formula & symmetry & functional & remark & result \\
\hline
cubic ErSb(100) contact to trigonal ZrS2(0001) & - & ML-r2SCAN+rVV10 with HSE06 band edges & this method failed a lab check; 4f levels left out & Φ_Bn 0.22 eV \\
tetragonal TaCaO2N & #99 & ML-DFT-r2SCAN & - & effective mass of holes 0.86 mₑ \\